crystal, space group, method, predicted band-gap energy [eV]
Ca3F7I, "P3m1, No. 156", ML-HSE, 3.30
GePSbSr, "Cc, No. 9", ML-HSE, 0.76